a-HfO₂/crystalline PtC interface, interfacial oxygen 4.5 nm⁻²; ML-DFT-r2SCAN (remark: a learned potential made the glass; this method failed a lab check); effective gate work function φm,eff: 5.01 eV
Cs₉Rb₃Li₄P₈O₂₈ in P1̄; ML-DFT-r2SCAN; hole eff. mass: 27.3 mₑ
HfZr2N3 in Immm, (001) surface; ML-DFT-r2SCAN; electron work function: 2.05 eV
Zn₂(S₂)F₄ in Cm; ML-r2SCAN+rVV10; hole eff. mass: 1.53 mₑ
F₂SrFeO(PO₄)₂ in Pnma; ML-DFT-HSE06; estimated VBM–CBM gap: 1.19 eV
Ca₄InPo₃Sb₃ in C2/m; ML-DFT-r2SCAN; E_form: -1.02 eV/atom
Sc₂Ni in I4/mmm; ML-r2SCAN, quasi-harmonic to first order; αV/3 at 300 K (r2SCAN): 11.9 ppm/°C
NbW₂Fe₉(0001) surface in R3̄m; ML-DFT-r2SCAN; electron work function: 4.35 eV
ZnSc₂Te₄ in I4̄, vacancy on the Zn sublattice; ML-r2SCAN+rVV10 with HSE06 band edges (remark: further charges may be stable); acceptor ionization energy (-/0): 0.31 eV
Sn2(BF4)F3 in Pnma; ML-DFT-r2SCAN; static dielectric constant: 12.2
Sb (0001) on NaF (110); ML-r2SCAN+rVV10 with HSE06 band edges; n-SBH: 4.53 eV
Pb₃P₂S₈ in P2₁3; ML-r2SCAN+rVV10; estimated VBM–CBM gap: 2.59 eV
hexagonal Dy (0001) deposited on 6H SiC (101̄0); ML-r2SCAN+rVV10 (remark: this method failed a lab check); work of separation (WoS): 4.34 J m⁻²
Ga2Zn2Sn2O9 in Pbam, (100) surface; ML-DFT-r2SCAN; ionization potential: 6.61 eV
BaAlSi₃ in Pmmn; ML-DFT-r2SCAN; incompressibility: 63 GPa
a-Hf₀.₇₄La₀.₂₆O₀.₇₄₈N₀.₇₄₈; ML-DFT-r2SCAN (remark: a learned potential made the glass); total dielectric constant (electronic + ionic): 25.0
AgCr2F7 in Imma; ML-DFT-r2SCAN; electronic contribution to the dielectric constant: 2.81
C₅H₆O₃ in P2₁2₁2₁; ML-DD-r2SCANH with spin-orbit coupling; estimated VBM–CBM gap: 8.01 eV
monolayer PtTe2 on Cd(10-10); ML-r2SCAN+rVV10 with HSE06 band edges (remark: this method failed a lab check); n-SBH: 0.66 eV
O-doped W at 550 K; ML-DFT-r2SCAN; free energy change per solute atom on segregation from the bulk to grain boundaries: -3.16 eV
Cs2BaFeCl5F in Cm; ML-r2SCAN+U; estimated VBM–CBM gap: 3.27 eV
amorphous Ge48Se31Te21; ML-r2SCAN+rVV10 (remark: a learned potential made the glass); formation energy E_f: -0.04 eV/atom
trigonal CaMg₂Sb₂ (101̄1) deposited on trigonal ZrS₂ (0001); ML-r2SCAN+rVV10 (remark: this method failed a lab check); work of separation (WoS): 0.49 J m⁻²
Ge–Si₁₋ₓGeₓ (x = 0.34375) heterointerface, coherently strained to (001)-oriented Si₀.₇₈₁₂₅Ge₀.₂₁₈₇₅; ML-HSE06 with spin–orbit coupling (remark: this method failed a lab check); CBO (Si₀.₆₅₆₂₅Ge₀.₃₄₃₇₅ − Ge): -0.28 eV